Estimates, from a fitted model

Likewise, Mn2AlP2 possesses an ML-estimated hardness of 8.0 GPa.
Per our discussion, Al₀.₈Mn₀.₈Co₅.₅₂W₀.₈₈ has an ML-estimated modulus of rigidity of 98 GPa.
At room temperature the ML-estimated thermal conductivity of Ba₂AlCdP₃ is approximately 0.0154 W/(cm K).
Specification: ML-estimated high-frequency dielectric constant of RbH₃Na₂O₃, 2.5